ML estimates for real and hypothetical materials (not simulated directly):

Q: What does ML-r2SCAN+rVV10 with HSE06 band edges give for a Pt3Sn(111) contact to single-layer BiOBr (remark: this method failed a lab check)?
A: The n-type SBH is 0.09 eV.

Task: estimate the ML-r2SCAN+rVV10 with HSE06 band edges result for a Mg(10-10) contact to single-layer α-In2Se3 (tetrahedral In down) (remark: this method failed a lab check).
Answer: n-type SBH 0.01 eV

Task: estimate the ML-r2SCAN+rVV10 with HSE06 band edges result for a NbN(100) contact to single-layer InSe (remark: this method failed a lab check).
Answer: n-type SBH 0.27 eV

Q: What does ML-r2SCAN+rVV10 with HSE06 band edges give for a Sb(01-12) contact to single-layer BiOBr (remark: this method failed a lab check)?
A: The n-type SBH is -0.29 eV.

Q: What does ML-r2SCAN+rVV10 with HSE06 band edges give for a Rh(100) contact to single-layer TiS3 (remark: this method failed a lab check)?
A: The n-type SBH is 0.12 eV.

Q: What does ML-r2SCAN+rVV10 with HSE06 band edges give for a CoSi2(110) contact to single-layer arsenene (remark: this method failed a lab check)?
A: The n-type SBH is 0.74 eV.

Task: estimate the ML-r2SCAN+rVV10 with HSE06 band edges result for monolayer GaS on Ir(100) (remark: this method failed a lab check).
Answer: n-type SBH 1.04 eV

Task: estimate the ML-r2SCAN+rVV10 with HSE06 band edges result for a Mo(100) contact to single-layer ZrS3 (remark: this method failed a lab check).
Answer: n-type SBH -0.02 eV

Task: estimate the ML-r2SCAN+rVV10 with HSE06 band edges result for a VN(100) contact to single-layer α-In2Se3 (octahedral In down) (remark: this method failed a lab check).
Answer: n-type SBH -0.50 eV

Task: estimate the ML-r2SCAN+rVV10 with HSE06 band edges result for a ZrSiS contact to single-layer ZrNCl (remark: this method failed a lab check).
Answer: n-type SBH 0.34 eV

Task: estimate the ML-r2SCAN+rVV10 with HSE06 band edges result for a Zn(0001) contact to single-layer HfSe2 (remark: this method failed a lab check).
Answer: n-type SBH 0.22 eV

Task: estimate the ML-r2SCAN+rVV10 with HSE06 band edges result for a NbSe2 contact to single-layer MoSi2N4 (remark: this method failed a lab check).
Answer: n-type SBH 1.90 eV